Estimated by a model fitted to DFT

compound & method & work of separation [J/m²] \\
\hline
trigonal SiO2(10-11) on a tetragonal CdSnAs2(110) substrate & ML-estimated r2SCAN+rVV10 & 1.32 \\
Im-3m Cr(100) on P4132 Mo3Al2C(100) & ML-estimated r2SCAN+rVV10 & 4.38 \\